Q: What does ML-r2SCAN+rVV10 give for amorphous As21Te44Se35 (remark: a learned potential made the glass)?
A: The Young's modulus is 16.9 GPa.

Task: estimate the ML model of a dielectric-dependent hybrid with spin–orbit coupling result for the LaAl0.5Lu0.5O3–LaSc0.75Y0.25O3 heterointerface on a (001) KTa0.75Nb0.25O3 substrate (remark: this method failed a lab check).
Answer: electron barrier from LaAl0.5Lu0.5O3 into LaSc0.75Y0.25O3 -0.32 eV